According to ML-DD-RSH-CAM, B on Te's site in Sc3BTe6 [Cmc21] (remark: further charges may be stable) has a trap level E<sub>t</sub> − E<sub>v</sub> (0/1-) of 0.45 eV.

According to ML-r²SCAN with HSE06's shift, amorphous 96In<sub>2</sub>O<sub>3</sub>·4B<sub>2</sub>O<sub>3</sub> (remark: a learned potential made the glass; this method failed a lab check) has a predicted Tauc gap of 1.99 eV.

At the ML-r²SCAN with HSE06 band edges level, a Cu vacancy (VCu) in magnesium gallium copper oxide MgGaCuO<sub>3</sub> [R-3m] (at the allowed chemical potentials that minimize its formation energy) (remark: further charges may be stable) shows an E<sub>form</sub> (E<sub>F</sub> at midgap) of 0.59 eV.

At the ML-HSE06 level, Bi3AuO6 [P-1] shows a static dielectric constant κ of 31.3.